Approximate values from a learned model for real and hypothetical materials.

[ML-HSE06] FeAg6P4RhO16 (C2/m): predicted E_gap = 2.41 eV
[ML-GW (G₀W₀@r2SCAN)] RbYO2 (R-3m): predicted E_gap = 5.94 eV
[ML-HSE06] HLi3ZnTeO6 (C2): predicted E_gap = 4.61 eV
[ML-HSE06] NaTi2Cl6 (C2/m): predicted E_gap = 0.93 eV
[ML-GW (G₀W₀@r2SCAN)] ordered MgSn0.5Si0.5As2 (I-4): predicted E_gap = 2.11 eV
[ML-HSE06+D3] Ca2ZnTe3 (Cc): predicted E_gap = 2.96 eV
[ML-HSE06] CsBi4Se7 (C2/m): predicted E_gap = 1.09 eV
[ML-HSE06] Ta6Nb4In2CuSi (Amm2): predicted E_gap = 0.00 eV
[ML-HSE06] CsTh2P3 (P-3m1): predicted E_gap = 1.32 eV
[ML-HSE06] Ag7MgCr7RuF32 (P1): predicted E_gap = 2.68 eV
[ML-HSE06] TlNiC13NF4 (P1): predicted E_gap = 0.20 eV
[ML-HSE06] LiTlTcF6 (P-1): predicted E_gap = 4.20 eV
[ML-HSE06] CoFe3S4 (I-42m): predicted E_gap = 1.94 eV
[ML-HSE06] BiCrUO6 (P-31c): predicted E_gap = 2.77 eV
[ML-HSE06] ordered LiTlSe0.5S1.5 (C2): predicted E_gap = 2.00 eV
[ML-HSE06] LaRhCuBi2 (P4/nmm): predicted E_gap = 0.00 eV